# ML estimates for possibly hypothetical materials

Task: estimate the ML-HSE06 result for Hf10H20ClPO3 [Cc].
Answer: estimated electronic band gap 0.08 eV

Task: estimate the ML-r2SCAN+rVV10 result for amorphous Ge16Sb11Se52Te21 (remark: a learned potential made the glass).
Answer: ρ 4.80 g/cm³

Task: estimate the ML-r2SCAN+rVV10 with HSE06 band edges result for KMgF3 (100) on a ZnO (10-10) substrate.
Answer: ΔE_v (KMgF3 relative to ZnO) -3.16 eV

Task: estimate the ML-r2SCAN result for Na3SbRuSeS4 [C2/c].
Answer: G 23.7 GPa

Task: estimate the ML-r2SCAN result for Ga at infinite dilution in face-centered cubic gold.
Answer: solution enthalpy referenced to the pure solute element -0.22 eV

Task: estimate the ML-r2SCAN result for the (010) surface of CaZn2AsN [Cmcm] (from the bulk band edges).
Answer: ionization energy 4.13 eV

Task: estimate the ML-r2SCAN with HSE06 band edges result for the point defect Be(Si) in Cu2BeSiSe4 [I-42m] (in the growth that favours it most) (remark: further charges may be stable).
Answer: defect formation energy E^f for a mid-gap Fermi level 0.24 eV

Q: What does ML-r2SCAN give for LiRhGeO4(101) surface [Imma]?
A: The ionization energy is 4.25 eV.